Estimates, from a fitted model

For each compound: ML-estimated static dielectric constant; ML-estimated bulk modulus [GPa]; ML-estimated heat of formation [eV/atom]; ML-estimated shear modulus [GPa]; ML-estimated E_g [electronvolts]
Zr<sub>2</sub>As<sub>4</sub>Br<sub>2</sub>O<sub>11</sub> | 11.2 39 -2.05 24 4.17
KTa0.93Nb0.07O3 | 524 180 -2.93 120 3.45
Ti<sub>2</sub>K<sub>6</sub>TeS<sub>6</sub> | 8.3 20 -1.48 10 2.19
LiNaGeHN3O8 | 6.1 28 -0.91 16 3.95
Co<sub>4</sub>Ho<sub>8</sub>Sr<sub>5</sub>O<sub>21</sub> | 18.0 140 -3.15 69 2.46
CdSi2 | 18.1 69 0.10 33 0.90
TaLuSr<sub>2</sub>O<sub>6</sub> | 24.7 150 -3.49 80 4.67
NiBa<sub>2</sub>Ge<sub>2</sub>O<sub>7</sub> | 9.0 90 -2.40 37 4.14
Bi<sub>0.75</sub>Y<sub>0.25</sub>VO<sub>4</sub> | 32.1 90 -2.24 37 2.63
ZrH<sub>4</sub> | 19.2 80 -0.33 51 2.61
PbS<sub>2</sub> | 63 56 -0.36 25 1.08
RhInAl<sub>2</sub>Sm<sub>2</sub>O<sub>9</sub> | 14.5 180 -2.91 77 2.45
BaZr0.4Hf0.6O3 | 42.4 160 -3.72 100 4.84
Ta<sub>2</sub>Li<sub>6</sub>As<sub>2</sub>Se<sub>11</sub> | 14.8 27 -0.91 16 1.49
K<sub>2</sub>Fe<sub>3</sub>TeRu<sub>2</sub>S<sub>8</sub> | 13.0 32 -0.73 17 0.70
Cu<sub>3</sub>Li<sub>2</sub>P<sub>2</sub>O<sub>9</sub> | 7.2 79 -1.99 42 3.14